Rough figures, taken from calculations and perturbed at random

approximate HSE06 predicts that As on Si's site next to interstitial Si in silicon has a (+3/+1) level measured from the valence band maximum of -0.47 eV.
approximate r2SCAN predicts that Ga-site Si with an adjacent Ga vacancy with charge -2 in Ga2O3 (β-phase) (remark: r2SCAN's barrier changed by +0.40 eV from the smaller supercell to the larger, so it may not be converged in the cell's size) has an energy barrier for diffusion (excluding formation) (within the (1 0 0) plane) of 3.22 eV.
approximate HSE06 gives a vacancy of Zr next to interstitial H in HfZrO4 in Pc (an ordered alloy) (remark: the host may rearrange around v_Zr–H_i(+1); the host may rearrange around v_Zr–H_i(0)) a +1/0 level relative to the VBM of 1.37 eV.
approximate HSE06 predicts that Ta on the Hf sublattice and the Sc-on-Hf substitution side by side in HfO2 in Pca21 has a binding energy with pair and constituents neutral of 3.65 eV.
approximate HSE06 predicts that a nearest-neighbor pair of a Sn atom occupying a Si site and substitutional Al on the Si sublattice in alpha-quartz SiO2 in P3221 has a binding energy of the pair in charge state +1 of -0.02 eV.
approximate HSE06 gives substitutional P on the Ge site and one F atom in place of a host O atom side by side in quartz-type GeO2 (remark: F_O–P_Ge(0) has rearranged away from the named sites) a +2/0 ionization level above the VBM of 3.84 eV.
approximate HSE06 predicts that an O atom at an interstitial site beside interstitial H in β-Si3N4 (remark: the host may rearrange around O_i(-2)) has a Fermi-level-dependent binding energy at the conduction band's bottom of -0.79 eV.
approximate HSE06 predicts that O on the N sublattice and an empty Ga lattice site side by side in wurtzite GaN in P63mc has a -1/-2 charge-state transition energy above the VBM of 1.96 eV.
approximate HSE06 predicts that Ga on the Zr sublattice in the first coordination shell of the V_O defect in monoclinic ZrO2 in P21/c has a fixed-charge binding energy (q = +2) of 0.72 eV.
approximate HSE06 gives a nearest-neighbor pair of a missing O atom and substitutional Zr on the Y sublattice in bixbyite Y2O3 a transition level below conduction band (0/-1) of 0.48 eV.
approximate HSE06 predicts that a nearest-neighbor pair of an O atom occupying a C site and B at a C site in diamond has a transition level above valence band (-1/-2) of 4.89 eV.
approximate HSE06 gives the Cl_Se-Re_W pair in 2H-WSe2 in P63/mmc (remark: the donor level of Re_W is probably too deep) a pair binding energy (Cl_Se(+1) + Re_W(+1) → Cl_Se–Re_W(+2)) of -0.71 eV.
approximate HSE06 gives a nearest-neighbor pair of the Mg vacancy and Na in place of one Mg atom in MgO in Fm-3m a binding energy (positive if they attract) (Na_Mg(-1) + v_Mg(-1) → Na_Mg–v_Mg(-2)) of -0.22 eV.
approximate HSE06 predicts that the nearest-neighbour configuration of the Zr_Al substitutional defect and the B-on-Al substitution in wurtzite AlN has a transition level below conduction band (0/-1) of 0.21 eV.
approximate r2SCAN predicts that vacancy-assisted Mg on Ta sites (with V_Ta) in TaN (WC-type) has a diffusion barrier (within the (0 0 1) plane) of 3.43 eV.
approximate HSE06 gives N substituting for O as a nearest neighbour of substitutional Y on the Ti site in anatase (TiO2) (remark: N_O–Y_Ti(+4) has rearranged away from the named sites; N_O–Y_Ti(+4) may not be converged; the host may rearrange around N_O–Y_Ti(+4)) a +4/+1 level relative to the VBM of 2.41 eV.
approximate HSE06 predicts that Si at a site normally held by Al and a single Hf atom replacing Al on neighbouring sites in theta-Al2O3 in C2/m has an energy gain upon Hf_Al(-1) + Si_Al(0) → Hf_Al–Si_Al(-1) of 2.09 eV.
approximate HSE06 predicts that the +2 state of Be atom at an interstitial site in orthorhombic Si2N2O has a rate-limiting migration barrier (along [0 0 1]) of 0.88 eV.
approximate HSE06 gives Zn migration by the interstitial mechanism in Sc2O3 in Ia-3 (bixbyite, charge 0) a rate-limiting migration barrier (in all three dimensions) of 0.52 eV.
approximate HSE06 predicts that the nearest-neighbour configuration of a vacant C site and a single O atom replacing C in 3C-SiC has a binding energy with pair and constituents neutral of 2.07 eV.
approximate HSE06 gives the V_O-H_i pair in A-type La2O3 a binding energy associated with v_O(-2) + H_i(-1) → v_O–H_i(-3) of 0.18 eV.
approximate HSE06 predicts that a vacant In site next to a single Si atom replacing In in CuAu-type InGaAs2 (an ordered alloy) has a thermodynamic charge transition level (-1/-2) from the valence band of 0.31 eV.
approximate HSE06 gives a complex of a Na_Cu substitution and a hydrogen interstitial in Cu2O in Pn-3m a binding energy (positive if they attract) (Na_Cu(0) + H_i(+1) → Na_Cu–H_i(+1)) of 0.38 eV.
approximate HSE06 predicts that the nearest-neighbour configuration of F occupying one S site and interstitial H in bulk 2H-MoS2 has a 0/-1 ionization level above the VBM of 1.3 eV.